{"formula": "rhombohedral KTbS2 (0001)/tetragonal thallium indium ditelluride (110) stack", "xc": "ML-r2SCAN+rVV10 with HSE06 band edges", "remark": "4f levels left out", "valence offset (film less substrate) [eV]": -0.74}
{"formula": "orthorhombic strontium pyrotantalate (010)/cubic gallium antimonide (110) stack", "xc": "ML-r2SCAN+rVV10 with HSE06 band edges", "valence offset (film less substrate) [eV]": -3.87}
{"formula": "R-3m B6O(0001) on R-3m Th3N4(0001), fit 2", "xc": "ML-r2SCAN+rVV10 with HSE06 band edges", "valence offset (film less substrate) [eV]": -1.25}
{"formula": "P63mc CdBr2(0001) [4H polytype] on P42/mnm MgF2(110)", "xc": "ML-r2SCAN+rVV10 with HSE06 band edges", "valence offset (film less substrate) [eV]": 3.66}
{"formula": "cubic strontium titanate (100)/orthorhombic calcium orthostannate (010) stack", "xc": "ML-r2SCAN+rVV10 with HSE06 band edges", "valence offset (film less substrate) [eV]": 0.46}
{"formula": "β-BaO2H2 (001)/rhombohedral indium borate (10-11) stack", "xc": "ML-r2SCAN+rVV10 with HSE06 band edges", "valence offset (film less substrate) [eV]": 0.38}
{"formula": "tetragonal strontium hydride bromide (001)/AlGaSb2 (112) [P-4m2] [zincblende (110)] stack", "xc": "ML-r2SCAN+rVV10 with HSE06 band edges", "valence offset (film less substrate) [eV]": -2.23}
{"formula": "R-3m GeSb2Te4(0001) on P4/nmm BiOCl(001)", "xc": "ML-r2SCAN+rVV10 with HSE06 band edges", "valence offset (film less substrate) [eV]": 3.49}
{"formula": "P-3m1 BaMg2Sb2(0001) on C2/c Ta2O5(100)", "xc": "ML-r2SCAN+rVV10 with HSE06 band edges", "valence offset (film less substrate) [eV]": 4.43}
{"formula": "rhombohedral Ba3Nb2O8 (01-12)/hexagonal cadmium selenide (10-10) stack", "xc": "ML-r2SCAN+rVV10 with HSE06 band edges", "valence offset (film less substrate) [eV]": -1.96}
{"formula": "Fm-3m Li3Sb(100) on F-43m CdS(110)", "xc": "ML-r2SCAN+rVV10 with HSE06 band edges", "valence offset (film less substrate) [eV]": 2.17}
{"formula": "rhombohedral RbTmO2 (10-11)/trigonal silica (01-11) stack", "xc": "ML-r2SCAN+rVV10 with HSE06 band edges", "remark": "4f levels left out", "valence offset (film less substrate) [eV]": 3.24}
{"formula": "rock-salt lithium fluoride (100)/tetragonal Ca4As2O (001) stack, coincidence cell 2", "xc": "ML-r2SCAN+rVV10 with HSE06 band edges", "valence offset (film less substrate) [eV]": -6.32}
{"formula": "orthorhombic RbO (011)/tetragonal tin dioxide (101) stack", "xc": "ML-r2SCAN+rVV10 with HSE06 band edges", "valence offset (film less substrate) [eV]": 2.42}
{"formula": "rhombohedral gallium fluoride (11-20)/monoclinic zinc metavanadate (10-1) stack", "xc": "ML-r2SCAN+rVV10 with HSE06 band edges", "valence offset (film less substrate) [eV]": -3.23}
{"formula": "Pm-3m PbTiO3(110) on P4/nmm SrHCl(001)", "xc": "ML-r2SCAN+rVV10 with HSE06 band edges", "valence offset (film less substrate) [eV]": 0.20}